Task: estimate the ML model of a dielectric-dependent hybrid+SOC result for the YInO3/La0.5Bi0.5LuO3 heterojunction on LaScO3(001) (remark: this method failed a lab check).
Answer: hole barrier from the first layer into the second -0.77 eV

Task: estimate the ML model of a dielectric-dependent hybrid+SOC result for BaTiO3/PbTiO3 on SrZrO3(001) (remark: this method failed a lab check).
Answer: hole barrier from the first layer into the second -0.68 eV

Task: estimate the ML model of a dielectric-dependent hybrid+SOC result for the BaSnO3/BaTi0.75Ge0.25O3 heterojunction on Sr0.5Pb0.5HfO3(001) (remark: this method failed a lab check).
Answer: hole barrier from the first layer into the second -0.76 eV

Task: estimate the ML model of a dielectric-dependent hybrid+SOC result for the β-Al0.75Ga1.25O3/β-Al1.5In0.5O3 heterojunction on β-Ga2O3(001) (remark: this method failed a lab check).
Answer: hole barrier from the first layer into the second 0.21 eV

Q: What does an ML model of a dielectric-dependent hybrid+SOC give for the SrHfO3/KTa0.25Nb0.75O3 heterojunction on LaInO3(001) (remark: this method failed a lab check)?
A: The hole barrier from the first layer into the second is -0.64 eV.

Q: What does an ML model of a dielectric-dependent hybrid+SOC give for the β-AlGaO3/β-Al1.5Ga0.5O3 heterojunction on β-Ga2O3(001) (remark: this method failed a lab check)?
A: The hole barrier from the first layer into the second is 0.17 eV.

Task: estimate the ML model of a dielectric-dependent hybrid+SOC result for the BaHf0.25Ti0.75O3/LaInO3 heterojunction on SrSnO3(001) (remark: this method failed a lab check).
Answer: hole barrier from the first layer into the second -0.07 eV

Q: What does an ML model of a dielectric-dependent hybrid+SOC give for the β-Al0.5In0.25Ga1.25O3/β-Al1.25In0.25Ga0.5O3 heterojunction on β-Al1.5In0.5O3(−201) (remark: this method failed a lab check)?
A: The hole barrier from the first layer into the second is 0.29 eV.

Q: What does an ML model of a dielectric-dependent hybrid+SOC give for β-Al0.25In0.5Ga1.25O3/β-AlGaO3 on β-Al0.75In0.25GaO3(−201) (remark: this method failed a lab check)?
A: The hole barrier from the first layer into the second is 0.55 eV.

Q: What does an ML model of a dielectric-dependent hybrid+SOC give for the BaSn0.5Ge0.5O3/LaScO3 heterojunction on KNbO3(001) (remark: this method failed a lab check)?
A: The hole barrier from the first layer into the second is -0.28 eV.

Q: What does an ML model of a dielectric-dependent hybrid+SOC give for the β-Al0.25In0.25Ga1.5O3/β-Al0.75Ga1.25O3 heterojunction on β-AlIn0.5Ga0.5O3(001) (remark: this method failed a lab check)?
A: The hole barrier from the first layer into the second is 0.04 eV.

Task: estimate the ML model of a dielectric-dependent hybrid+SOC result for the BiInO3/Ba0.5Sr0.5Hf0.25Ti0.75O3 heterojunction on PbHfO3(001) (remark: this method failed a lab check).
Answer: hole barrier from the first layer into the second 0.53 eV